* orthorhombic Cu1 Hf1 Pt1 Rh1 [Pmmm, No. 47]: ML-DFT (r2SCAN) d ln M/d ln V 2.82
* hexagonal Ni6 P1 Si2 [P-62m, No. 189]: ML-DFT (r2SCAN) d ln M/d ln V 2.97